All results below come from a machine-learned surrogate that estimates what the named method would give; none is a calculation or measurement. Some random noise has been added.

We report the ML-r2SCAN relaxed film-substrate work of separation for the Ru(0001)/rock salt-type SrO(110) boundary decorated with Si at 0.44 monolayer coverage (remark: not checked against measurements) as 2.25 J/m2.
The ML-r2SCAN result for the interface segregation energy (referenced to the dopant inside the semiconductor, negative if the best interface site attracts it) of interstitial B at the junction of LaSi and SiGe(001) (remark: an idealized interface) is -4.1 eV.
Using ML-HSE06, we find that the defect-pair binding energy (all species neutral, positive for attraction) for Be occupying one Si site next to O on the Ge sublattice in SiGe, ordered as zinc blende (the real alloy is random) is about 1.76 eV.
Our ML-HSE06 estimate of the total vacancy-dopant binding energy for a vacancy decorated with one N and one S on adjacent substitutional sites in Ge (remark: all defects neutral) is 3.86 eV.
Next is Nb substituting for Si and Y occupying one Si site on neighbouring sites in SiGe, ordered as zinc blende (the real alloy is random), where ML-HSE06 puts the neutral binding energy (referenced to the two isolated neutral defects, positive if pairing is favoured) at 1.7 eV.
Our ML-HSE06 estimate of the interstitial binding energy (relative to the existing neutral cluster and a distant neutral interstitial, positive if bound) for the complex formed when a single Pt interstitial joins the dopant-decorated vacancy Ga2V in Si (Fd-3m) is 3.7 eV.
The ML-HSE06 number for the binding energy (drop in energy from two distant neutral defects to one neutral pair) of one Re atom in place of a host Si atom and the H_O substitutional defect side by side in HfSiO4 (I41/amd) is about 0.97 eV.
